C18H34Cl4O10U [P-1] by ML-r²SCAN+rVV10 → hole effective mass m_p* 13.0 mₑ
AgCuAsS4 [I-4] by ML-r²SCAN → electrical resistivity at 300 K 99 μΩ-cm
KGaSb3P [P21/m] by ML-HSE → predicted bandgap energy 0.77 eV
CaZn3Al4 [P4/mmm] by ML-r²SCAN → predicted bandgap energy 0.00 eV
interface between Mo2C and In2AsP(001) by ML-r²SCAN → interface energy 1.30 J m-2
Pd host with Ru solute at T = 650 K by ML-r²SCAN → free energy change per solute atom on segregation from the bulk to grain boundaries -0.16 eV
Ca3Y2O [Pbam], (1 1 1) facet by ML-r²SCAN+rVV10 → specific surface energy 0.76 J m-2
LaAlO3/AgSbO3 on La0.5Bi0.5Al0.25Sc0.75O3(001) by an ML model of a dielectric-dependent hybrid+SOC (remark: this method failed a lab check) → barrier height for electrons going from LaAlO3 to AgSbO3 -3.65 eV
Ga5P3Se3 [Pmm2], at 300 K by ML-r²SCAN → monoisotopic lattice thermal conductivity 12.8 W m-1 K-1
crystalline HfAlC2 electrode on amorphous Al2O3 by ML-r²SCAN (remark: a learned potential made the glass; this method failed a lab check) → effective work function of the metal on the dielectric 3.64 eV
H32C26S2I6O7 [Cmc21] by ML-HSE → predicted bandgap energy 2.94 eV
Sc2MgAu3 [P-3m1] by ML-r²SCAN → B_0 104 GPa